Machine-learning estimates, not calculations

θ-Al2O3, one Be atom in place of a host Al atom in the first coordination shell of a single Fe interstitial
functional: ML-estimated HSE06
remark: shallow levels aren't counted
+2/+1 ionization level above the VBM: 1.14 eV

GaAs, Cl on the As site paired with a As vacancy, q = +3, zinc-blende
functional: ML-r2SCAN
migration energy: 2.3 eV

β-Ga2O3, nearest-neighbour configuration of one P atom in place of a host Ga atom and substitutional Sn on the Ga site
functional: estimated HSE06
complex binding energy for total charge +1: 0.24 eV

hexagonal La2O3, P_La substitution next to a Sr atom occupying a La site
functional: estimated HSE06
charge-conserving binding energy for P_La(+2) + Sr_La(0) → P_La–Sr_La(+2): 0.6 eV

monoclinic HfO2, nearest-neighbor pair of an extra, interstitial lithium atom and a F_O substitution
functional: surrogate HSE06
neutral binding energy: 0.73 eV

zinc-blende GaP, As in place of one Ga atom next to a F_P substitution
functional: ML-HSE06
reaction energy gain for As_Ga(0) + F_P(0) → As_Ga–F_P(0): 1.82 eV

bixbyite In2O3, +1 state of H atom at an interstitial site
functional: estimated r2SCAN
migration enthalpy: 0.97 eV

wurtzite GaN (P63mc), Na at an interstitial site and Mg occupying one Ga site side by side
functional: surrogate HSE06
binding energy (positive if they attract) (Mg_Ga(-1) + Na_i(+1) → Mg_Ga–Na_i(0)): 0.61 eV

cubic BAs (F-43m), Be on B's site next to Nb on B's site
functional: ML-HSE06
binding energy of the neutral pair: 1.68 eV

SiGe (F-43m), C interstitial in charge state -2, ordered zinc-blende
functional: ML-predicted r2SCAN
migration enthalpy: 0.77 eV

wurtzite ZnO (P63mc), 1NN complex of an interstitial H atom with a single Re atom replacing Zn
functional: surrogate HSE06
remark: shallow levels aren't counted
(+2/+1) level measured from the valence band maximum: 2.42 eV

anatase TiO2, complex of an extra, interstitial chromium atom and a K_i interstitial
functional: ML-HSE06
binding energy at E_F = the conduction band's bottom: 0.12 eV

tungstenite (WS2) (P63/mmc), Re on W's site next to Si on S's site
functional: surrogate HSE06
binding energy for all-neutral constituents: 1.32 eV

bulk hexagonal BN, one Hf atom in place of a host B atom next to La occupying one B site
functional: surrogate HSE06
reaction energy gain for Hf_B(+1) + La_B(+1) → Hf_B–La_B(+2): 0.38 eV

4H-SiC (P63mc), substitutional Ge on the Si site in the first coordination shell of the F_Si substitutional defect
functional: ML-HSE06
remark: shallow levels aren't counted
ε(0/-1) above the valence band maximum: 2.19 eV

Sc2O3 (Ia-3), substitutional Cd on the Sc sublattice diffusing with a Sc vacancy, q = -4, bixbyite
functional: ML-predicted HSE06
rate-limiting migration barrier: 2.33 eV

rhombohedral LaAlO3 (R-3c), first-neighbour pair formed by B substituting for La and P at a site normally held by Al
functional: ML-HSE06
charge-conserving binding energy for B_La(0) + P_Al(0) → B_La–P_Al(0): 1.5 eV

2H-MoS2 (P63/mmc), nearest-neighbor pair of Sc at a Mo site and Mg substituting for Mo
functional: ML-HSE06
binding energy for E_F pinned at the conduction band's bottom: -1.68 eV

Si, vacancy-mediated Br_Si (V_Si partner), q = -1, diamond-cubic
functional: ML-predicted r2SCAN
energy barrier for diffusion (excluding formation): 1.86 eV

sinoite (Si2N2O), Ca_Si-P_N pair
functional: surrogate HSE06
remark: shallow levels aren't counted
ε(0/-1) referenced to the valence band edge: 2.5 eV

diamond-cubic Ge (Fd-3m), interstitial F next to interstitial Fe
functional: ML-predicted HSE06
binding energy, neutral complex from neutral partners: 1.06 eV

wurtzite AlN (P63mc), magnesium substituting for aluminum paired with a P_N substitution
functional: ML-HSE06
remark: shallow levels aren't counted
transition level above valence band (+2/+1): 0.8 eV

zinc-blende ZnTe, vacancy-mediated Nb_Zn (V_Zn partner) [0]
functional: estimated HSE06
hopping barrier for long-range diffusion: 1.62 eV

diamond (C), magnesium on the carbon site beside gold substituting for carbon
functional: surrogate HSE06
fixed-charge binding energy for Au_C(0) + Mg_C(-1) → Au_C–Mg_C(-1): 6.23 eV